{"compound": "orthorhombic calcium metatantalate", "method": "ML-DFT-r2SCAN", "ε(0)": 40.6}
{"compound": "SrBiGaTiO6", "space_group": "R3", "method": "ML-r2SCAN+U and HSE06", "ε(0)": 41.1}
{"compound": "Ba2Bi4BSb5O17", "space_group": "C2/c", "method": "ML-DFT-r2SCAN", "ε(0)": 22.0}
{"compound": "CsCd4Cl9", "space_group": "I41/a", "method": "ML-r2SCAN+U+rVV10 and HSE06", "ε(0)": 8.4}
{"compound": "Cd2Zn2TeS3", "space_group": "C2", "method": "ML-HSEsol", "ε(0)": 9.0}
{"compound": "AgMnO2", "space_group": "P2/m", "method": "ML-DFT-r2SCAN", "ε(0)": 12.3}
{"compound": "La2ThSe5", "space_group": "Cm", "method": "ML-r2SCAN and r2SCAN+rVV10", "ε(0)": 20.5}
{"compound": "Ca2Si7HgO17", "space_group": "P-1", "method": "ML-PBE0", "ε(0)": 7.0}
{"compound": "SrHf3Cu2Bi6O18", "space_group": "C2/c", "method": "ML-DFT-r2SCAN", "ε(0)": 42.3}
{"compound": "CdMgP4", "space_group": "C2221", "method": "ML-HSEsol", "ε(0)": 11.2}
{"compound": "KGaTe2", "space_group": "Fdd2", "method": "ML-DFT-r2SCAN", "ε(0)": 9.7}
{"compound": "Gd3TcO7", "space_group": "Cmcm", "method": "ML-r2SCAN+U, with HSE06's ε∞", "ε(0)": 34.9}